Values estimated by a neural network for materials that may not exist.

| compound | theory | remark | WF_eff [eV] |
|---|---|---|---|
| amorphous Al2O3–crystalline Re3Ti interface | ML-DFT-r2SCAN | a learned potential made the glass; this method failed a lab check | 4.45 |
| amorphous HfO2–BaTa interface | ML-DFT-r2SCAN | a learned potential made the glass; this method failed a lab check | 3.26 |